Estimates, from a fitted model

For each compound: ML-estimated band gap energy [electron-volts]; ML-estimated linear thermal expansion coefficient [10⁻⁶/K]; ML-estimated bulk modulus B [GPa]; ML-estimated melting point T_m [K]; ML-estimated thermal conductivity [W/(m K)]
AsCs5O4 | 2.97, 28, 20.0, 859, 0.67
Al1.9Fe0.1O3 | 4.67, 6.4, 225, 2066, 13.8
B4GeSe7 | 2.27, 12, 33.9, 922, 3.56
K0.01Tl0.99I | 2.72, 34, 17.9, 704, 0.478
Cs0.04Na1.96Si2Zn3O8 | 4.49, 10, 72, 1428, 3.26
Fe0.25Ga0.75Sb | 0.46, 9, 58, 820, 5.7
CaCoRbS3 | 1.33, 20, 30.7, 1228, 1.40
Sn0.52In0.48Bi2Te4 | 0.25, 17, 36.3, 840, 0.55